According to ML-r2SCAN, V3F14 in I4/m, no. 87 has a widest phonon gap of 90 cm-1.